Machine-learning estimates for materials that may not exist

1. MgF₃ (magnesium fluoride) (R3̄, no. 148), at T = 300 K: ML-r2SCAN+U percentage contribution of four-phonon processes to the scattering of heat-carrying phonons 10.2